compound & space group & system & theory & remark & result \\
\hline
B2 Ba2 Mg2 O10 Se1 & Cmce, orthorhombic & - & ML-HSE06 & - & ion-clamped dielectric constant 3.08 \\
Cr2 Ge1 Rh5 & Pbam, orthorhombic & - & ML-r2SCAN & - & plasma energy ħω_p 2.93 eV \\
film of Fe$_{3}$Cr on HfSiO$_{4}$ & - & - & ML-r2SCAN & a learned potential made the glass & unrelaxed W$_{ad}$ 1.60 J/m² \\
La1 Ni1 S1 Te1 & P2$_{1}$/c, monoclinic & (11$\bar{1}$) surface plane & ML-r²SCAN+rVV10 & - & valence band maximum below the vacuum level 4.37 eV \\
As1 In1 O8 Te2 & Cmcm, orthorhombic & 300 K & ML-r2SCAN & - & lattice thermal conductivity κ$_{pure}$ of isotopically pure material 4.0 W m-1 K-1 \\
CuZn(110) on Li3PO4(010) (lithiophosphate structure) & - & - & ML-r²SCAN+rVV10 with HSE06 band edges & - & electron Schottky barrier 4.50 eV \\
Ag1 F4 K1 O5 Ta2 & Cmcm, orthorhombic & - & ML-HSE06 & - & predicted electronic band gap 2.63 eV \\
Ge1 Pt1 Sc1 & P$\bar{1}$, triclinic & - & ML-r²SCAN+rVV10 & - & formation energy -1.12 eV atom⁻¹ \\
ordered Hg$_{0.75}$Zn$_{0.25}$S & P$\bar{4}$3m, cubic & As$_{\mathrm{S}}$ center & ML-r²SCAN+rVV10 with HSE06 band edges & further charges may be stable & (1+/0) thermodynamic transition level above the valence band edge 0.46 eV \\
amorphous Zr–Ta–La–Cu (57 at.% Zr, 18 at.% Ta, 17 at.% La and 8 at.% Cu) & - & - & ML-r2SCAN & a learned potential made the glass; the modulus is about 15% above a fully relaxed glass's & modulus of elasticity in tension 54 GPa \\
Cs3 Cu1 S5 W1 & P2$_{1}$/m, monoclinic & temperature: 300 & ML-r²SCAN+rVV10 & - & isotope-pure κ$_{ph}$ at T = 300 K, averaged over directions (BTE, r2SCAN) 0.41 W m-1 K-1 \\
Sb-doped Rh at 550 K & - & - & ML-r2SCAN & - & grain-boundary segregation free energy ΔG$_{seg}$ -0.68 eV \\
Br1 H3 Na1 O3 P1 & P6$_{3}$, hexagonal & V$_{\mathrm{O}}$ center & ML-DD-RSH-CAM & further charges may be stable & (1+/0) thermodynamic transition level above the valence band edge 3.03 eV \\
Al (111)/Sr$_{2}$TiO$_{4}$ (001) (K2NiF4 structure) interface & - & - & ML-r²SCAN+rVV10 & this method failed a lab check & work of separation 1.10 J/m² \\
PbTiO$_{3}$/K$_{0.5}$Ag$_{0.5}$SbO$_{3}$ heterostructure grown on AgNbO$_{3}$(001) & - & - & an ML model of a dielectric-dependent hybrid+SOC & this method failed a lab check & conduction band lineup (second layer measured from the first layer) -2.04 eV \\
As1 La1 Ni1 O6 & P6$_{3}$22, hexagonal & - & ML-r²SCAN, quasi-harmonic to first order & - & direction-averaged linear expansion coefficient α$_{L}$(300 K) computed with the r2SCAN functional 4.3 ppm/K \\
BaSrLuBiO6 & P-1 & - & ML-r2SCAN & - & formation energy -2.68 eV atom⁻¹ \\
monoclinic SrNb$_{2}$O$_{6}$ (010) on orthorhombic ScAlN$_{2}$ (010) [wurtzite (10-10)], fit 2 & - & - & ML-r²SCAN+rVV10 with HSE06 band edges & - & valence band lineup (film measured from the substrate) -2.29 eV \\
amorphous Al52Si17Ta16Y15 oxynitride with 37% N & - & - & an ML model of a learned potential & - & mass density (ρ) 4.49 g/cm^3 \\
Sr3Ni4Ge4 & Immm & (114) surface & ML-BEEF-vdW, on RPBE's structures & - & BEEF-vdW adsorption energy of CO -1.64 eV \\
Ba3 Hf2 O9 Zr1 & P$\bar{3}$m1, trigonal & (01$\bar{1}$2) surface plane & an ML model of the study of adsorption in HSE06 (starting from r²SCAN's structures) & - & CO adsorption energy (HSE06) -0.48 eV \\
PrOBr & P4/nmm & interstitial Pr, in the growth that favours it most & ML-r²SCAN+rVV10 with HSE06 band edges & further charges may be stable & ΔH$_{f}$ (E$_{F}$ = E$_{VBM}$ + E$_{g}$/2) 4.10 eV \\
Sr8La8I7ClO48 & C2 & - & ML-r2SCAN & - & isotope-pure κ$_{ph}$ at T = 300 K, averaged over directions (BTE, r2SCAN) 2.02 W m-1 K-1 \\
H6 K2 O10 S1 Te1 & Cc, monoclinic & - & ML-r2SCAN & - & formation energy -1.38 eV atom⁻¹ \\